# Predictions of a model fitted to DFT for materials that may not exist (not simulated directly)

Within an ML model of the study of adsorption in HSE06+D4 (starting from r²SCAN's structures), a (100)-oriented surface of cubic Ti7ReN8 (Fm-3m, No. 225) is found to have an energy change on sulfur adsorption using the HSE06 hybrid functional with Grimme's D4 dispersion of -1.75 eV.

tetragonal PuMnGa2Rh2 (I4/mcm, No. 140) was studied in ML-r2SCAN meta-GGA (remark: without LO-TO splitting), where its highest optical phonon frequency at Γ equals 250 cm-1.

amorphous Sb30Zr26O44 was studied in ML-r²SCAN+rVV10 (remark: a learned potential made the glass), where its density equals 5.83 g/cm³.

triclinic Na2AlGe3O8(OH) (P-1, No. 2) was studied in ML-r2SCAN meta-GGA (remark: without LO-TO splitting), where its highest optical phonon frequency at Γ equals 2877 cm-1.

Within ML-r2SCAN meta-GGA, the a-SiO2/a-HfO2 interface with Pm–Ti oxide interlayer (cation ratio 75:25) (remark: a learned potential made the glass; this method failed a lab check; the HfO2 is largely crystalline) is found to have a change in threshold voltage of -0.407 V.

Within ML-r²SCAN+U, Ba2PbO3 (P21/c) (remark: without LO-TO splitting) is found to have a highest optical phonon frequency at Γ of 530 cm-1.

A (11-2)-oriented surface of monoclinic CuTi(PO4)2 (C2/m, No. 12) was studied in ML-r2SCAN meta-GGA, where its ionisation energy equals 7.62 eV.

the In0.625Al0.375As0.6875P0.3125/Al0.5In0.5As heterojunction grown on InP(001) was studied in ML-HSE06 with spin–orbit coupling (remark: this method failed a lab check), where its Ev(In0.625Al0.375As0.6875P0.3125) - Ev(In0.5Al0.5As) equals -0.03 eV.

Within ML-r²SCAN+rVV10, SiC(110) [F-43m] covered by PdAs2(100) (remark: this method failed a lab check) is found to have an ideal work of separation (W_sep) of 2.12 J m-2.

F substituting for Se in monoclinic Cu2Ga2SeS3 (C2, No. 5) (at the chemical potential limit most favorable to the defect) was studied in ML-r²SCAN with HSE06 band edges (remark: further charges may be stable), where its defect formation energy with EF halfway between the VBM and CBM equals 1.53 eV.

Within ML-r²SCAN and r²SCAN+rVV10, Ag2ZnSiS2Se2 (C2) is found to have an εs of 9.1.

Within ML-r2SCAN meta-GGA, orthorhombic Fe4Co3Si (Pmm2, No. 25) is found to have a B0 of 188 GPa.

Tc3Ti on amorphous Al2O3 with 2 O/nm² between them was studied in ML-r2SCAN meta-GGA (remark: a learned potential made the glass; this method failed a lab check), where its effective gate work function φm,eff equals 4.31 eV.

amorphous H60Mg40 oxide was studied in ML-r2SCAN meta-GGA (remark: a learned potential made the glass), where its dielectric constant κ (static) equals 7.6.

tetragonal HfCo4Al8 (I4/mmm, No. 139) was studied in ML-r2SCAN meta-GGA, where its B0 equals 150 GPa.

orthorhombic Zr8Rh3Cu (C222, No. 21) was studied in ML-r2SCAN meta-GGA, where its shear modulus μ equals 25.7 GPa.

the Ar(100)/YFeO3(001) heterojunction, fit 2 was studied in ML-r²SCAN+rVV10 with HSE06 band edges, where its Ev(Ar) - Ev(YFeO3) equals -4.87 eV.

non-crystalline Zr14.2Al13.5Ti7.8O64.4 was studied in ML-r2SCAN meta-GGA (remark: a learned potential made the glass), where its dielectric constant κ (static) equals 18.5.

monoclinic TeSeO4 (Cc, No. 9) was studied in ML-r2SCAN meta-GGA, where its electron effective mass m* equals 1.11 m₀.

Within ML-r²SCAN+rVV10, orthorhombic LaGaTe3 (Pmn21, No. 31) (temp. 300 K) is found to have a kL (no isotope scattering) of 1.30 W/(m·K).

Within ML-r²SCAN+rVV10, single-layer GaTe in contact with PtTe2 is found to have a work per unit area to rigidly separate the interface of 0.24 J m-2.

Within ML-r2SCAN meta-GGA, tetragonal Sr2ZnGa3Pd4 (P-4m2, No. 115) is found to have a plasma frequency of 4.81 eV.

ScAlAs (Cmcm) was studied in ML-r²SCAN, quasi-harmonic to first order, where its r2SCAN-calculated average linear thermal expansivity at T = 300 K equals 12.4 10⁻⁶/K.

Within ML-r2SCAN meta-GGA, a (001)-oriented surface of tetragonal Cu5RuO4 (P4/mmm, No. 123) is found to have a *OH adsorption energy ΔE from r2SCAN of 0.34 eV.

orthorhombic Ti5Cu8La3 (Pmmm, No. 47) was studied in ML-r2SCAN meta-GGA, where its predicted band gap Eg equals 0.00 eV.

Within ML-r2SCAN meta-GGA, orthorhombic Ta2FeZn3 (Pbcm, No. 57) is found to have a predicted band gap Eg of 0.00 eV.

F substituting for O in monoclinic NH4Y(C2O4)(SO4)·H2O (P21/c, No. 14) was studied in ML-HSE06 hybrid DFT (remark: further charges may be stable), where its (0/+1) CTL above the VBM equals 3.68 eV.

Cu2GeO5 (P21/m) was studied in ML-r2SCAN meta-GGA, where its formation enthalpy equals -0.96 eV per atom.

Within ML-r²SCAN+rVV10 with HSE06 band edges, I4/mmm Ba2ZnN2(110) on P42/mnm MgF2(110) is found to have an Ev(Ba2ZnN2) - Ev(MgF2) of 6.95 eV.

Within ML-r2SCAN meta-GGA, a (112)-oriented surface of tetragonal KNa2La2V3O12 (I4mm, No. 107) is found to have an ionisation energy of 6.00 eV.

Within ML-HSE06 hybrid DFT, a (110)-oriented surface of triclinic (NH4)2Zn(H2P2O7)2·2H2O (P-1, No. 2) (from the bulk band edges) is found to have an ionisation energy of 8.12 eV.

a film of Ta6S(10-1) on SrSe(100) was studied in ML-r²SCAN+rVV10 with HSE06 band edges (remark: this method failed a lab check), where its n-SBH equals 0.48 eV.